formula; symmetry; theory; remark; result
Al2SbP; P-4m2; ML-HSEsol; -; electronic permittivity 8.7
MnAl2I8; C2/m; ML-r2SCAN+U+rVV10; -; estimated band gap 3.06 eV
BaTiTeO6; Pmc21; ML-r2SCAN+rVV10; -; mean lattice thermal conductivity with one isotope of each element at 300 K by the Boltzmann equation in r2SCAN 3.5 W/(m K)
amorphous Zn60Sn26Ga14 oxide; -; ML-r2SCAN+rVV10; a learned potential made the glass; Young's modulus 108 GPa